Estimates, from a fitted model

ML-estimated formation enthalpy [eV/atom]:
Sb₂PbS₄, -0.35
CsMgF₃, -3.56
Sr2Fe7P7, -0.67
Te0.79Se0.21, -0.03
Mn3Al2(GeO4)3, -2.44
Mn5.64Co0.36N5.4 (I4/mmm), -0.41
V4Co5, -0.16
BaTaMn3, 0.01
K₃WN₃, -0.54
Li₅NF₂, -1.83
GeI₁₆Rb₄Sn₂, -0.85
GdAl₃, -0.45
VNi₂Rh, -0.24
Lu₃AsO₃, -3.16
Cs2PbBr6, -1.37
RbSmBr4, -2.17
Ca₆LaNO₁₀ (Pmmn, No. 59), -2.95
La₅Pt₂, -0.76
PtGe3, -0.24
Mo₇Cl, -0.11
MgSb₂, -0.27
Cd₂Si, 0.02
CuI₂, -0.23
LiGaCl₄, -1.65